Machine-learning estimates, not calculations

formula	space group	case	functional	binding energy (positive if they attract) (As_O(-1) + Ti_Hf(-2) → As_O–Ti_Hf(-3)) [eV]
monoclinic HfO2	P21/c	As on O's site next to Ti on Hf's site	surrogate HSE06	-0.13